1. BaSrGd2O4 (P4/mmm), (112) surface: ML-r2SCAN work function 2.8 eV
2. Co5 Ru3(110) (I4/mcm): ML-r2SCAN surface energy 2.5 J/m2
3. F-43m ZnTe(100) on Fd-3m LiGa(110), fit 3: ML-r2SCAN+rVV10 (remark: this method failed a lab check) work of separation 1.0 J/m²
4. Pm-3m FeRh(100) on P3221 SiO2(01-11): ML-r2SCAN+rVV10 with HSE06 band edges (remark: this method failed a lab check) electron barrier 3.3 eV
5. WCr2SiB4 (Pmmm), (103) surface: ML-r2SCAN work function 4.7 eV
6. N in the Co matrix (T = 900 K): ML-r2SCAN free energy of segregation to grain boundaries -0.6 eV
7. Hf2GaSi3 (Amm2), (100) surface: ML-r2SCAN surface energy 1.8 J/m2
8. La6 Se9 Sn3 Th4 (C2/m): ML-HSE06 energy of formation -1.8 eV/atom
9. Ga<sub>14</sub>Te<sub>52</sub>Se<sub>7</sub>S<sub>27</sub> glass: an ML model of a learned potential density 4.8 g/cm³
10. La1 Mg1 O4 Y1 (P4/nmm): ML-r2SCAN hole mass 2.1 m_e
11. hexagonal Pr(0001) on top of hcp Lu(0001): ML-r2SCAN+rVV10 (remark: this method failed a lab check) work of separation 2.2 J/m²
12. Ba2MgAu3 (Pmmn): ML-r2SCAN, quasi-harmonic to first order mean linear thermal expansion at 300 K by r2SCAN 18 10⁻⁶/K
13. As3 Cs1 Ga4 Nb2 O19 (Cmc2<sub>1</sub>): ML-r2SCAN static permittivity 13
14. In3 Pd2 Rh1 Y3 (P-62m): ML-r2SCAN shear modulus 29 GPa
15. La2CrRuO6 (P21/c): ML-r2SCAN static permittivity 23
16. Ag1 Au6 Mn1 Zn3 (P1): ML-r2SCAN shear modulus 24 GPa
17. S3 Sb1 Tl3 (R3m): ML-r2SCAN+rVV10 shear modulus 10 GPa
18. Co5 Ge4(112) (I4/mmm): ML-r2SCAN work function 4.6 eV
19. hexagonal PbI<sub>2</sub>(0001) [4H polytype] on top of cubic CdTe(110): ML-r2SCAN+rVV10 (remark: this method failed a lab check) work of separation 0.2 J/m²
20. amorphous Si41Ta31Hf28 oxynitride with 28% N: ML-r2SCAN+rVV10 (remark: a learned potential made the glass) Young's modulus 119 GPa
21. ordered Ba<sub>0.8</sub>Sr<sub>0.2</sub>F<sub>2</sub> (I4/m): ML-r2SCAN electronic permittivity 2.3
22. Ge2 O5 Sr1 (Pnma): ML-r2SCAN electronic permittivity 3.1
23. amorphous As57Al41Ti2 oxide: ML-r2SCAN (remark: a learned potential made the glass) predicted gap with tail states 3.5 eV
24. Ge3 Mn1 Sm1 Y16 (R3m), neutral manganese monovacancy, μ_Mn at the Mn-rich limit: ML-r2SCAN defect formation energy 1.0 eV